# Estimates from a network trained on simulations (not calculations)

an ML model of a learned potential run on a-AlGeTe (atomic ratio Al:Ge:Te = 12:12:76) finished: density ρ = 5.23 g cm⁻³